Estimates for ideal, clean interfaces

PtSb (10-10) (P63/mmc) grown on AlInP2 (001) (P-4m2) [zincblende (100)] / ML-predicted r²SCAN+rVV10 (remark: this method failed a lab check: work of separation) / work of separation W_sep: 1.3 J/m2
YVO4 (100)–Pb (001) interface / ML-predicted r²SCAN+rVV10 (remark: this method failed a lab check: a work of adhesion's change between two substrates) / work of separation W_sep: 0.4 J/m2
W5Si3 (101)–Rh (001) interface / ML-predicted r²SCAN+rVV10 (remark: this method has passed no lab check, and failed one on pairs that react) / work of separation W_sep: 5.3 J/m2
Pnma PtSi(100) on Fm-3m Th(111) / ML-predicted r²SCAN+rVV10 / work of separation W_sep: 3.6 J/m2